Machine-learning estimates, not calculations

Task: estimate the estimated HSE06 result for the C_N-Hf_Ga pair in wurtzite GaN.
Answer: neutral complex dissociation energy 2.91 eV

Task: estimate the ML-r2SCAN result for mobile interstitial Ta in the +2 charge state in θ-Al2O3.
Answer: activation energy for migration 1.11 eV

Task: estimate the estimated HSE06 result for a Cl atom at an interstitial site beside a Sc atom occupying a Si site in silicon (remark: shallow levels aren't counted).
Answer: ε(+2/+1) above the valence band maximum 0.05 eV

Q: What does ML-estimated HSE06 give for a complex of tellurium at a germanium site and a germanium vacancy in diamond-cubic Ge?
A: The association energy for Te_Ge(+2) + v_Ge(-3) → Te_Ge–v_Ge(-1) is 2.42 eV.

Q: What does estimated r2SCAN give for As on interstitial sites [+1] in Y2O3 (bixbyite)?
A: The activation energy for migration is 1.11 eV.

Task: estimate the estimated HSE06 result for interstitial F next to interstitial Ni in monoclinic HfO2 (remark: shallow levels aren't counted).
Answer: thermodynamic +2/+1 level above the valence band 1.23 eV

Q: What does estimated r2SCAN give for interstitial chlorine diffusion in WS2 (P63/mmc) (bulk 2H, charge -1)?
A: The kinetic barrier to long-range diffusion is 0.92 eV.

Q: What does ML-estimated HSE06 give for a C atom at an interstitial site beside substitutional Re on the Zr sublattice in monoclinic ZrO2?
A: The complex binding energy, Re_Zr(0) + C_i(-2) → Re_Zr–C_i(-2) is 1.15 eV.